Surrogate-model predictions

| crystal | space group | case | method | result |
|---|---|---|---|---|
| rock-salt MgO | - | Ca on the Mg site paired with a K_i interstitial | ML-HSE06 | binding energy of the complex formed via Ca_Mg(0) + K_i(+1) → Ca_Mg–K_i(+1) 0.01 eV |
| bixbyite Y2O3 | - | complex of a N atom occupying an O site and a N_i interstitial | ML-HSE06 | binding energy of the pair in charge state 0 1.89 eV |
| sinoite (Si2N2O) | - | F_N substitutional defect paired with the Be-on-Si substitution at nearest-neighbour distance | surrogate HSE06 | binding energy (positive if they attract) (Fermi level at the valence band's top) 1.97 eV |
| Cu2O | Pn-3m | I at a site normally held by O adjacent to Hf at a site normally held by Cu | ML-HSE06 | E_B (neutral) 1.41 eV |